Estimates, from a fitted model

# ML-estimated forbidden gap [eV]; ML-estimated characteristic Debye temperature [kelvin]; ML-estimated enthalpy of formation [eV/atom]
Ca7Co2CO11 | 3.15 470 -2.7
KTlS2 | 2.26 180 -0.77
LiBSe2 | 3.42 290 -0.70
K3Bi0.9Sb0.1S3 | 2.27 180 -1.1
cubic InAs0.28Sb0.72 (F-43m, No. 216) | 0.13 220 -0.18
ZnLiRbS2 | 3.76 300 -1.3
BaCu2Sn0.95Si0.05S2Se2 | 1.87 240 -0.9
Fe4CeSi12 | 0.15 660 -0.41
Br6Pb3.4Ba0.6Se | 2.62 130 -1.1
Nb2S0.05O4.95 | 3.25 450 -2.8
Sn0.388Pt0.582S2 | 1.37 240 -0.44
CsNd2Na3Te5 | 1.76 160 -1.4
As0.6Ge0.4PPd | 0.77 330 -0.38
Si3GaAgSe8 | 2.52 210 -0.57
ZrVN3 | 1.49 520 -1.2
Ge0.68Sn0.32Bi6Te10 | 0.21 150 -0.20
CsDySe3Sr | 2.96 200 -2.1
SmRbTe2 | 2.21 170 -1.6
LaSb2O4Br | 2.21 290 -2.2
NaSbW2O8 | 3.52 280 -2.1
CsPbBr0.55F2.45 | 3.87 150 -2.4
RbSi0.05Sn0.95AsS5 | 2.20 200 -0.61
Sb2S2.91O0.09 | 1.70 210 -0.31
Cs2Ta0.1Sn0.9Cl6 | 3.76 130 -1.8
Bi0.8Sb0.2SeBr | 1.58 140 -0.51
Pt2Tl4NdCs3Cl18 | 2.12 120 -1.4
rhombohedral CuC0.98S0.952N0.952Br0.02 (R3m, No. 160) | 3.86 260 0.16
Ag1.6Cu0.4SrGeS4 | 2.00 240 -0.9
Zr3Rb4O14 | 4.71 310 -2.1
Ga0.46Sb1.54Se0.15 | 0.62 210 -0.17
Zn11In6Te18S2 | 1.68 200 -0.55
Cu2ZnSn0.3Si0.7S4 | 2.35 340 -0.67